BaS2F10 (C2/c)
functional: ML-r²SCAN and r²SCAN+rVV10
refractive index: 1.51